Estimated by a model fitted to DFT

1. cubic CoAl (111) grown on orthorhombic Pt2Ge3 (100): estimated r2SCAN+rVV10 work of separation 4.2 J/m²
2. cubic ScSe (100) grown on cubic LuMg (111): estimated r2SCAN+rVV10 work of separation 1.2 J/m²
3. Au (001) coating on rock salt-type MgO (110): estimated r2SCAN+rVV10 (remark: this method failed a lab check: a work of adhesion's change between two substrates) work of separation 1.4 J/m²
4. CsCl-type NdCd (110) grown on CaFe2O4-type SrIn2O4 (001): estimated r2SCAN+rVV10 (remark: this method failed a lab check: work of separation) work of separation 2 J/m²
5. trigonal Ta2C (0001) grown on MAX-phase Ti2AlN (0001): estimated r2SCAN+rVV10 work of separation 6.1 J/m²
6. hexagonal CdSe (11-20) grown on cubic SrCl2 (110): estimated r2SCAN+rVV10 work of separation 0.3 J/m²
7. chalcopyrite-type CuPN2 (101) grown on cubic RbF (100): estimated r2SCAN+rVV10 work of separation 0.8 J/m²
8. tetragonal TaO2 (101) grown on monoclinic Sb2AsS2 (20-1): estimated r2SCAN+rVV10 (remark: this method failed a lab check: work of separation) work of separation 0.7 J/m²
9. hexagonal BaAg5 (10-10) grown on β-Ta2N (11-2-1): estimated r2SCAN+rVV10 work of separation 2.3 J/m²
10. tetragonal TiH2 (101) grown on orthorhombic SrCaSn (100): estimated r2SCAN+rVV10 (remark: this method failed a lab check: work of separation) work of separation 0.8 J/m²
11. hexagonal WS2 (0001) grown on tetragonal BaTiO3 (100): estimated r2SCAN+rVV10 work of separation 0.6 J/m²
12. orthorhombic PdGe (101) grown on hexagonal ZrNi3 (10-10): estimated r2SCAN+rVV10 work of separation 3.4 J/m²